ScSbSe3 in P21/m, Mg on Sc's site by ML-r2SCAN+rVV10 with HSE06 band edges (remark: further charges may be stable) -> (−/0) acceptor level below the conduction band 1.08 eV